Estimates for ideal, clean interfaces

formula & theory & remark & result \\
\hline
Pt(111) on top of β-NaFeO2-type MgSiN$_2$(100) & ML-r2SCAN+rVV10 & this method failed its lab check & interfacial cleavage energy 2.5 J/m2 \\
tetragonal Sr$_2$Nb$_5$O$_9$(001)/orthorhombic RbO(001) interface & ML-r2SCAN+rVV10 & this method failed a lab check: work of separation & work of separation (WoS) 0.73 J/m2 \\
rock-salt HgPo(110)/β-Ba$_2$TiO$_4$(10$\bar{1}$) interface & ML-r2SCAN+rVV10 & this method failed a lab check: work of separation & work of separation (WoS) 0.81 J/m2 \\
body-centered tetragonal In(110)/cubic FeRh(100) interface & ML-r2SCAN+rVV10 & - & work of separation (WoS) 2.78 J/m2 \\
orthorhombic YGe(010)/fcc Ag(110) interface & ML-r2SCAN+rVV10 & - & work of separation (WoS) 2.14 J/m2 \\
Al(111) on top of Ti-ended 211 MAX-type Ti$_2$GaC(0001) & ML-r2SCAN+rVV10 & this method has passed no lab check, and failed one on pairs that react & interfacial cleavage energy 3.74 J/m2 \\
Fm-3m Ag(110) on R-3m NaScO2(10-11) & ML-r2SCAN+rVV10 & this method failed a lab check: work of separation & work of separation (WoS) 0.82 J/m2 \\
Be(0001) on C(110) (diamond structure) & ML-r2SCAN+rVV10 & this method failed its lab check & interfacial cleavage energy 3.91 J/m2 \\
fcc Cu(100)/cubic PbS(111) interface & ML-r2SCAN+rVV10 & this method failed a lab check: work of separation & work of separation (WoS) 0.77 J/m2 \\
TaN(11$\bar{2}$0) [P$\bar{6}$2m]/monoclinic Al$_2$O$_3$(100) interface & ML-r2SCAN+rVV10 & this method failed a lab check: work of separation & work of separation (WoS) 1.24 J/m2 \\
orthorhombic ScGe$_2$(021)/tetragonal Mn$_2$Au(110) interface & ML-r2SCAN+rVV10 & - & work of separation (WoS) 2.28 J/m2 \\
cubic Ir(100)/cubic AlAs(100) interface & ML-r2SCAN+rVV10 & this method failed a lab check: work of separation & work of separation (WoS) 3.76 J/m2 \\
Fm-3m Co2MnSn(110) on F-43m GaAs(110) & ML-r2SCAN+rVV10 & this method failed a lab check: work of separation & work of separation (WoS) 1.87 J/m2 \\
CoAl(110) on top of Sr-ended orthorhombic perovskite-type SrSnO$_3$(010) & ML-r2SCAN+rVV10 & this method failed a lab check: a work of adhesion's change between two substrates & interfacial cleavage energy 0.97 J/m2 \\
cubic YPt$_3$(111)/cubic PrB$_6$(111) interface & ML-r2SCAN+rVV10 & - & work of separation (WoS) 3.47 J/m2 \\
α2-Ti$_3$Al(0001)/hexagonal V$_2$AlC(0001) interface & ML-r2SCAN+rVV10 & - & work of separation (WoS) 5.25 J/m2 \\
P-6m2 WN(10-12) on P-42m AgIn5Se8(001) & ML-r2SCAN+rVV10 & this method failed a lab check: work of separation & work of separation (WoS) 2.29 J/m2 \\
rhombohedral RbHoS$_2$(0001)/trigonal Ge$_2$As$_2$Te$_5$(0001) interface & ML-r2SCAN+rVV10 & - & work of separation (WoS) 0.29 J/m2 \\
fcc Pt(110)/MAX-phase Zr$_2$InN(0001) interface & ML-r2SCAN+rVV10 & - & work of separation (WoS) 6.07 J/m2 \\
B2 YAg(100)/orthorhombic MgSiN$_2$(010) interface & ML-r2SCAN+rVV10 & this method failed a lab check: work of separation & work of separation (WoS) 2.84 J/m2 \\
Bi(0001) on top of X1 oxyorthosilicate-type La$_2$SiO$_5$(100) & ML-r2SCAN+rVV10 & this method failed a lab check: a work of adhesion's change between two substrates & interfacial cleavage energy 0.43 J/m2 \\
monoclinic CoGe(100)/hexagonal Dy(0001) interface & ML-r2SCAN+rVV10 & - & work of separation (WoS) 3.47 J/m2 \\
Pm-3m AuZn(110) on I41/a CaWO4(001) & ML-r2SCAN+rVV10 & this method failed a lab check: work of separation & work of separation (WoS) 0.56 J/m2 \\
TiSi$_2$(111) [Fddd]/rock-salt InTe(110) interface & ML-r2SCAN+rVV10 & - & work of separation (WoS) 0.92 J/m2 \\